Estimates for ideal, clean interfaces

film of Ir(110) (Fm-3m) on PaN(100) (Fm-3m); ML-predicted r2SCAN+rVV10; interface separation energy 4.54 J/m2